Surrogate-model predictions

Q: What does ML-HSE06 give for the nearest-neighbour pair of one Ti atom in place of a host Ge atom and an extra F atom between lattice sites in quartz-type GeO2 (remark: shallow levels aren't counted)?
A: The ε(0/-1) measured down from the conduction band edge is 3.59 eV.

Q: What does surrogate HSE06 give for the Mn_Zr-Ti_Zr pair in monoclinic ZrO2 (P21/c) (remark: shallow levels aren't counted)?
A: The +2/+1 thermodynamic level below the CBM is 4.65 eV.

Task: estimate the surrogate HSE06 result for the nearest-neighbour pair of Li at an interstitial site and a single S atom replacing N in wurtzite AlN (P63mc) (remark: shallow levels aren't counted).
Answer: transition level below conduction band (+1/0) 0.87 eV

Task: estimate the ML-predicted HSE06 result for a complex of Ti in place of one Zn atom and interstitial Fe in InGaZnO4 (P2/m) (an ordered alloy) (remark: shallow levels aren't counted).
Answer: distance of the +3/+2 level below the conduction band 1.02 eV